Formula, Symmetry, Theory, T_vis of a 10 nm film [%]
Ca2Pd3Bi2, C2/m, ML-r2SCAN meta-GGA, 34
SrCoIn4Ga, P4/mmm, ML-r2SCAN meta-GGA, 15